Estimates for ideal, clean interfaces

I4/mmm HfH2(101)/I4/mmm In(001) stack | estimated r2SCAN+rVV10 | separation work: 1.49 J/m²
R-3m SrSn2As2(0001)/P-1 CaGe2O5(10-1) stack | estimated r2SCAN+rVV10 (remark: this method failed a lab check: work of separation) | separation work: 0.69 J/m²
Pnma TiB(101)/I41/amd YPO4(110) stack | estimated r2SCAN+rVV10 (remark: this method failed a lab check: work of separation) | separation work: 1.59 J/m²
Pm-3m TiRe(100)/P42/mnm IrO2(110) stack | estimated r2SCAN+rVV10 | separation work: 6.19 J/m²
Pmmn Cu3Al(100)/R-3 NiTiO3(0001) stack | estimated r2SCAN+rVV10 (remark: this method failed a lab check: work of separation) | separation work: 1.92 J/m²
Cmcm NaAlF4(010) on Pm-3m K3OI(100) | estimated r2SCAN+rVV10 | separation work: 0.7 J/m²
P3121 Te(10-10)/Fm-3m MnS(100) stack | estimated r2SCAN+rVV10 | separation work: 0.44 J/m²
I4/mcm Hf2Ge(101)/P63/mmc NiSb(10-10) stack | estimated r2SCAN+rVV10 | separation work: 2.55 J/m²
P63/mmc Er(10-10)/Pbcm TlF(100) stack | estimated r2SCAN+rVV10 (remark: this method failed a lab check: work of separation) | separation work: 1.27 J/m²
Fm-3m PtIn2(111)/F-43m AlAs(110) stack | estimated r2SCAN+rVV10 (remark: this method failed a lab check: work of separation) | separation work: 0.97 J/m²
Sc(0001)/scheelite-type SrMoO4(001) interface | estimated r2SCAN+rVV10 (remark: this method failed a lab check: a work of adhesion's change between two substrates) | ideal work of separation (W_sep): 2.73 J/m²
Ca(111)/orthorhombic perovskite-type LaScO3(010) interface | estimated r2SCAN+rVV10 (remark: this method failed a lab check: a work of adhesion's change between two substrates) | ideal work of separation (W_sep): 1.82 J/m²
P63/mmc Mg(10-10) on Fm-3m HfB12(111) | estimated r2SCAN+rVV10 | separation work: 3.84 J/m²
Mg(0001)/N-terminated ε-Fe2N-type Ta2N(−12−11) interface | estimated r2SCAN+rVV10 (remark: this method has passed no lab check, and failed one on pairs that react) | ideal work of separation (W_sep): 2.45 J/m²
Pa-3 PdSb2(100) on Fm-3m Co2FeAl(100) | estimated r2SCAN+rVV10 | separation work: 2.74 J/m²
F-43m BeS(110) on Ia-3 In2O3(110) | estimated r2SCAN+rVV10 | separation work: 2.25 J/m²
Pm-3m RuAl(100)/P42/mnm GeO2(100) stack | estimated r2SCAN+rVV10 (remark: this method failed a lab check: work of separation) | separation work: 2.95 J/m²
R-3c Ti2O3(0001) on Fm-3m Ir(100) | estimated r2SCAN+rVV10 | separation work: 3.38 J/m²
I4/mmm TiGa3(001)/Pnma TcP3(100) stack | estimated r2SCAN+rVV10 (remark: this method failed a lab check: work of separation) | separation work: 2.54 J/m²
R-3m TlErS2(0001)/P4/nmm BaHI(001) stack | estimated r2SCAN+rVV10 | separation work: 0.14 J/m²
Sr(111)/trigonal boria-type B2O3(01−11) interface | estimated r2SCAN+rVV10 (remark: this method failed a lab check: a work of adhesion's change between two substrates) | ideal work of separation (W_sep): 0.54 J/m²
Ni(111)/zircon-type ScPO4(100) interface | estimated r2SCAN+rVV10 (remark: this method failed a lab check: a work of adhesion's change between two substrates) | ideal work of separation (W_sep): 0.85 J/m²
P4/mmm TiAl(110)/Pnma SrHfO3(010) stack | estimated r2SCAN+rVV10 (remark: this method failed a lab check: work of separation) | separation work: 1.85 J/m²
Fm-3m TbN(100)/R-3c Fe2O3(0001) stack | estimated r2SCAN+rVV10 | separation work: 2.29 J/m²
P63/mmc TiSe(10-10)/P3121 BiPO4(10-10) stack | estimated r2SCAN+rVV10 (remark: this method failed a lab check: work of separation) | separation work: 1.28 J/m²
Fm-3m Cu(110)/Pm-3m Sr3SnO(110) stack | estimated r2SCAN+rVV10 | separation work: 1.39 J/m²
P-3m1 Co2AlSi2(01-11)/Im-3m Nb(110) stack | estimated r2SCAN+rVV10 | separation work: 4.21 J/m²
Fd-3m Fe3O4(110)/P-6m2 MoC(10-10) stack | estimated r2SCAN+rVV10 | separation work: 3.04 J/m²
Fd-3m LaRh2(110)/Cmcm ScGe2(010) stack | estimated r2SCAN+rVV10 | separation work: 3.48 J/m²
Fm-3m NiSi2(111)/I4/mmm BaO2(001) stack | estimated r2SCAN+rVV10 (remark: this method failed a lab check: work of separation) | separation work: 2.18 J/m²
P6/mmm TiB2(10-11)/P63/mcm Ti5Si3(10-10) stack | estimated r2SCAN+rVV10 | separation work: 4.37 J/m²
Ba(110) on SrO-ended SrTiO3(001) (cubic perovskite structure) | estimated r2SCAN+rVV10 (remark: this method failed a lab check: a work of adhesion's change between two substrates) | ideal work of separation (W_sep): 0.63 J/m²